Values estimated by a neural network for known or invented materials (not first-principles results)

ML-r2SCAN meta-GGA run on Sr7In2Sb14PdAu42 (P-6m2) finished: bulk modulus K = 88 GPa
ML-r2SCAN+rVV10 run on CaY3As4 (#13) finished: bulk modulus K = 71 GPa
ML-r2SCAN meta-GGA run on Ni5Ga4Ge (P4/m) finished: bulk modulus K = 169 GPa
ML-r2SCAN+rVV10 run on C20H13ClO2S (P-1) finished: bulk modulus K = 12 GPa
ML-r2SCAN+rVV10 run on La18Si2GeTe12Se3 (P-1) finished: bulk modulus K = 60 GPa
ML-r2SCAN meta-GGA run on MoFeRh5Pt (#164) finished: bulk modulus K = 263 GPa
ML-r2SCAN meta-GGA run on Mg2Y2O5 (#12) finished: bulk modulus K = 141 GPa
ML-r2SCAN meta-GGA run on RbC8 (Fddd) finished: bulk modulus K = 107 GPa